* FeGa3GePbSr (R3m): ML-r2SCAN+D4 predicted band gap 0.00 eV
* ordered In<sub>0.5</sub>Ga<sub>2.5</sub>N<sub>2</sub> (P3m1): ML-r2SCAN meta-GGA predicted band gap 0.00 eV
* MgHfO2 (P63/mmc): ML-r2SCAN+rVV10 predicted band gap 1.05 eV
* Co<sub>3</sub>Rh<sub>3</sub>Ti<sub>2</sub> (Pmmm): ML-r2SCAN meta-GGA predicted band gap 0.00 eV
* Mn4Al3Si (I4/mmm): ML-r2SCAN meta-GGA predicted band gap 0.00 eV
* Ir<sub>7</sub>Y<sub>3</sub>Si<sub>4</sub> (P2/m): ML-r2SCAN meta-GGA predicted band gap 0.00 eV
* In<sub>5</sub>Ce<sub>2</sub>Ac<sub>3</sub>Li<sub>10</sub>Se<sub>20</sub> (I-42m): ML-r2SCAN meta-GGA predicted band gap 0.92 eV
* CoMnSi<sub>4</sub> (I4/m): ML-r2SCAN meta-GGA predicted band gap 0.00 eV
* Nb<sub>8</sub>Ba<sub>5</sub>K<sub>2</sub>O<sub>26</sub> (Immm): ML-r2SCAN meta-GGA predicted band gap 2.01 eV
* BiSrK<sub>6</sub> (P4/nmm): ML-r2SCAN meta-GGA predicted band gap 0.00 eV
* C<sub>24</sub>H<sub>16</sub>Cd<sub>2</sub>O<sub>18</sub> (P-1): ML-r2SCAN+rVV10 predicted band gap 3.02 eV
* ReTbBa<sub>2</sub>O<sub>6</sub> (Fm-3m): ML-r2SCAN meta-GGA (remark: 4f levels left out) predicted band gap 0.00 eV